Learned estimates of DFT results for materials that may not exist (not simulated directly)

We ran ML-r²SCAN on HfAl3 in Pm-3m and found that its formation enthalpy is -0.4 eV atom⁻¹. We ran ML-r2SCAN with HSE06 band edges on an aluminum vacancy in CdAl2As2Te in Cmc21 (growth conditions giving the lowest defect formation energy) (remark: further charges may be stable) and found that its formation energy for EF in the middle of the band gap is 2.1 eV.